1. silicon arsenide (SiAs) (No. 12), (20-1) facet: ML-r²SCAN E_vac − E_VBM 5.4 eV